formula; method; remark; estimated gap with tail states [eV]
a-Al₁₉Si₁₄.₁Y₄.₁O₆₂.₈; ML-HSE06; a learned potential made the glass; 5.61
a-Al₃₂Ga₅.₁Ti₂.₄O₆₀.₅; ML-r2SCAN; a learned potential made the glass; 3.36
a-Si₃₂.₆Sc₂.₁O₅₉.₅N₅.₉; ML-HSE06; a learned potential made the glass; 5.08
a-Si₂₂.₆Ta₉.₂O₆₈.₂; ML-r2SCAN; a learned potential made the glass; 4.20